Surrogate-model predictions

ML-HSE06 hybrid DFT gives Si on Zr's site next to interstitial Na in ZrSiO4 [I41/amd] an Eb (neutral defects, positive if bound) of 2.28 eV.

ML-HSE06 hybrid DFT predicts that the (Ni(Ga)–S(N)) defect complex in hexagonal GaN has an Eb (Ni(Ga)⁰ + S(N)⁺¹ -> (Ni(Ga)-S(N))⁺¹, positive if bound) of 0.42 eV.

estimated HSE06 hybrid DFT gives the (As(In)–Si(In)) defect complex in zinc-blende InP (remark: shallow levels aren't counted) a (+2/+1) double donor level above the valence band of 0.54 eV.

ML-estimated HSE06 hybrid DFT predicts that the (Cᵢ–Fᵢ) defect complex in sapphire (Al₂O₃) (remark: shallow levels aren't counted) has a (+1/0) donor level above the valence band of 3.28 eV.

surrogate HSE06 hybrid DFT predicts that the (Si(Hf)–Cᵢ) defect complex in monoclinic HfO₂ has an Eb (Si(Hf)⁰ + Cᵢ⁻² -> (Si(Hf)-Cᵢ)⁻², positive if bound) of 2 eV.

estimated HSE06 hybrid DFT gives Cl migration by the vacancy mechanism in C [Fd-3m] (diamond-cubic, on C's site, paired with a vacancy of C, charge -1) a migration barrier of 7.55 eV.

ML-predicted HSE06 hybrid DFT gives the (Al(In)–v(Ga)) defect complex in GaInO₄Zn [P2/m, No. 10] (ordered alloy structure) (remark: shallow levels aren't counted) a (-2/-3) triple acceptor level below the conduction band of 1.26 eV.

estimated r2SCAN meta-GGA predicts that v(Ta)-mediated B(Ta) diffusion in WC-type NTa has a migration barrier of 3.36 eV.

estimated HSE06 hybrid DFT gives the (C(O)–Zn(Ti)) defect complex in anatase O₂Ti an Eb (EF at midgap, positive if bound) of 2.36 eV.

surrogate HSE06 hybrid DFT predicts that Ge on Zr's site next to Y on Hf's site in HfZrO4 [Pc] (an ordered alloy) has an Eb (neutral defects, positive if bound) of 0.49 eV.

estimated HSE06 hybrid DFT predicts that cobalt diffusing interstitially in bixbyite In₂O₃ (1+ charge state) has a migration barrier of 0.84 eV.

ML-predicted r2SCAN meta-GGA gives barium diffusing interstitially in zinc-blende SeZn (2+ charge state) a migration barrier of 1.12 eV.